Machine-learning estimates, not calculations

Within ML-predicted r²SCAN+rVV10, YPt<sub>2</sub>(100) on top of CdUO<sub>4</sub>(010) (remark: this method failed a lab check: work of separation) is found to have a work of separation of 2.26 J/m2.

TiS<sub>3</sub>(10-1) on top of Ga<sub>2</sub>Se<sub>3</sub>(010) was studied in ML-predicted r²SCAN+rVV10, where its work of separation equals 0.3 J/m2.